Crystal & Functional & ΦBn [eV] \\
\hline
iridium(111) in contact with rutile-type magnesium fluoride (110) & ML-r2SCAN+rVV10 with HSE06 band edges & 3.59 \\
gold(111) in contact with rutile-type tin dioxide (100) & ML-r2SCAN+rVV10 with HSE06 band edges & -0.34 \\
tungsten(110) in contact with silicon carbide (11−20) (4H type) & ML-r2SCAN+rVV10 with HSE06 band edges & 1.39 \\
CuAu(101) in contact with rock salt-type potassium chloride (110) & ML-r2SCAN+rVV10 with HSE06 band edges & 2.98 \\
Zn(0001) on Si2N2O(010) (sinoite structure) & ML-r2SCAN+rVV10 with HSE06 band edges & 4.06 \\
Cu(111) on CaZrO3(001) (orthorhombic perovskite structure) & ML-r2SCAN+rVV10 with HSE06 band edges & 1.91 \\
molybdenum(110) in contact with orthorhombic perovskite-type lanthanum indate (001) & ML-r2SCAN+rVV10 with HSE06 band edges & 0.83 \\
scandium(0001) in contact with Hf-terminated orthorhombic perovskite-type strontium hafnate (010) & ML-r2SCAN+rVV10 with HSE06 band edges & 1.13 \\